Formula  Theory  Remark  Formation energy per atom [eV per atom]
amorphous In67Al19Ga14 oxide  ML-r2SCAN+rVV10  a learned potential made the glass  -2.1
melt-quenched amorphous Ge4Si13Te18Se65 (at.%)  ML-r2SCAN+rVV10  a learned potential made the glass  -0.1
melt-quenched amorphous Zr0.54W0.46O1.256N0.803  ML-r2SCAN+rVV10  a learned potential made the glass  -2.3
melt-quenched amorphous (ZrO2)0.65(SiO2)0.24(HfO2)0.11  ML-r2SCAN+rVV10  a learned potential made the glass  -3.5
amorphous Ge12Sb14Se74  ML-r2SCAN+rVV10  a learned potential made the glass  -0.1
melt-quenched amorphous (La2O3)0.89(Bi2O3)0.11  ML-r2SCAN+rVV10  a learned potential made the glass  -3.4
amorphous Cu76P15Ge9 oxide  ML-r2SCAN+rVV10  a learned potential made the glass  -1.5
melt-quenched amorphous Al7C86N7 (at.%, mass density 2.710 g cm⁻³)  ML-r2SCAN+rVV10  a learned potential made the glass  0.4
melt-quenched amorphous Sb76Te22S2 (at.%)  ML-r2SCAN+rVV10  a learned potential made the glass  0.1
amorphous Al69La23P8 oxide  ML-r2SCAN+rVV10  a learned potential made the glass  -3.3
amorphous gallium indium zinc oxide (In/(Ga+In+Zn) = 0.38, Zn/(Ga+In+Zn) = 0.14)  ML-r2SCAN+rVV10  a learned potential made the glass  -1.9
melt-quenched amorphous (ZnO)0.746(In2O3)0.13(SiO2)0.124  ML-r2SCAN+rVV10  a learned potential made the glass  -1.8
melt-quenched amorphous (HfO2)0.62(ZrO2)0.26(TiO2)0.12  ML-r2SCAN+rVV10  a learned potential made the glass  -3.7
amorphous Bi57Te43 oxide  ML-r2SCAN+rVV10  a learned potential made the glass  -1.2
melt-quenched amorphous (HfO2)0.47(GeO2)0.36(SiO2)0.17  ML-r2SCAN+rVV10  a learned potential made the glass  -2.8
melt-quenched amorphous Si0.74Ba0.26O0.781N0.639  ML-r2SCAN+rVV10  a learned potential made the glass  -2.2
amorphous As41Ga22Se37  ML-r2SCAN+rVV10  a learned potential made the glass  -0.2
amorphous Zn72W18P10 oxide  ML-r2SCAN+rVV10  a learned potential made the glass  -1.9
melt-quenched amorphous (ZnO)0.398(MgO)0.298(In2O3)0.105(SnO2)0.199  ML-r2SCAN+rVV10  a learned potential made the glass  -2.0
amorphous C34H32Si18P16 at 2.327 g/cm³  ML-r2SCAN+rVV10  a learned potential made the glass  0.0
melt-quenched amorphous (SiO2)0.691(Y2O3)0.212(ZrO2)0.097  ML-r2SCAN+rVV10  a learned potential made the glass  -3.3
amorphous Ge6Mg74S20  ML-r2SCAN+rVV10  a learned potential made the glass  -0.5
melt-quenched amorphous Al27As33Sb22Te18 (at.%)  ML-r2SCAN+rVV10  a learned potential made the glass  -0.2
amorphous Bi58Nb26Ge12Al4 oxide  ML-r2SCAN+rVV10  a learned potential made the glass  -2.0
amorphous Fe66B24Nb10  ML-r²SCAN  a learned potential made the glass  0.0
melt-quenched amorphous (Al2O3)0.344(SiO2)0.473(Nb2O5)0.183  ML-r2SCAN+rVV10  a learned potential made the glass  -3.0
amorphous Sb18Ge19Te30Se33  ML-r2SCAN+rVV10  a learned potential made the glass  -0.1
melt-quenched amorphous Al0.63Ba0.31Si0.06O0.563N0.541  ML-r2SCAN+rVV10  a learned potential made the glass  -2.2
melt-quenched amorphous (HfO2)0.757(Ta2O5)0.13(TeO2)0.113  ML-r2SCAN+rVV10  a learned potential made the glass  -3.3
melt-quenched amorphous Ge38As33Se29 (at.%)  ML-r2SCAN+rVV10  a learned potential made the glass  0.0
melt-quenched amorphous (TeO2)0.742(La2O3)0.258  ML-r2SCAN+rVV10  a learned potential made the glass  -2.2
amorphous Co48H40N12 at 2.312 g/cm³  ML-r2SCAN+rVV10  a learned potential made the glass  0.2